A fitted model's guesses for possibly hypothetical materials (not calculations):

[ML-r²SCAN] amorphous Ga28.4Sr10.2Mg5.8O50.1N5.6 (remark: a learned potential made the glass): formation energy E_f = -2.34 eV/atom
[ML-r2SCAN+D3] amorphous AlSeS (atomic ratio Al:Se:S = 27:18:55) (remark: a learned potential made the glass): formation energy E_f = -0.67 eV/atom